According to ML-HSE06 hybrid DFT, Mg_Al in Al2GaIn3N2P4 in Cc (remark: further charges may be stable) has a transition level above valence band (0/-1) of 0.11 eV.
According to ML-r2SCAN, quasi-harmonic to first order, Fe3Pb in Fm-3m has a mean linear thermal expansion at 300 K by r2SCAN of 20.2 10⁻⁶/K.
At the ML-r2SCAN+rVV10 level, Ag(111) on top of CoSi(110) (remark: this method failed a lab check) shows a work of separation of 2.14 J/m².
At the ML-r2SCAN+rVV10 with HSE06 band edges level, 1L ZrNCl contacted by ZrSiS (remark: this method failed a lab check) shows an electron barrier of 0.34 eV.
According to ML-HSE06 hybrid DFT, a-Al–Sr–O–N (41.8 at.% Al, 2.2 at.% Sr, 38.1 at.% O and 17.9 at.% N) (remark: a learned potential made the glass) has a predicted gap with tail states of 3.86 eV.
At the ML-HSE06 hybrid DFT level, a-Mg19.7Si9.7Al8Y4.6O58 (remark: a learned potential made the glass) shows a predicted gap with tail states of 5.17 eV.
According to ML-r2SCAN meta-GGA, the (116) surface plane of Cu2P2Th in I4/mmm has a work function of 3.75 eV.
According to ML-r2SCAN+rVV10, a GeO2(110) (P4_2/mnm)/KCl(100) (Fm-3m) stack (remark: this method failed a lab check) has a work of separation of 0.38 J/m².
At the ML-r2SCAN+rVV10 level, a-Si18.4Na13.8Al9.6O58.2 (remark: a learned potential made the glass) shows a formation energy of -2.89 eV/atom.
At the ML-r2SCAN meta-GGA level, AlBCaO6Ti in R-3 shows a shear modulus of 81 GPa.
According to ML-r2SCAN meta-GGA, the (021) surface plane of Cu2Hf3Ni in Cmmm has a surface energy of 1.99 J/m2.
At the ML-r2SCAN meta-GGA level, As6Mg4Sr3Zn2 in P-3m1 (at 300 K) shows an isotopically pure lattice thermal conductivity of 4.0 W/(m K).
According to ML-r2SCAN meta-GGA, amorphous HfSiO4 with a largely disordered PtZr overlayer, with 4.5 O/nm² at the interface (remark: a learned potential made the glass) has a unrelaxed work of separation of 2.58 J/m².
According to ML-r2SCAN with HSE06 band edges, Sm on Ca's site in Ca11Al14O32 in C2 (in the growth that favours it most) (remark: further charges may be stable) has a formation energy with Fermi level in mid gap of -1.32 eV.
At the ML-r2SCAN meta-GGA level, BaSr2Hf3O9 in C2 shows a hole mass of 2.53 m_e.
According to ML-r2SCAN meta-GGA, K2O4Pu in I4_1/a has a static dielectric constant of 10.9.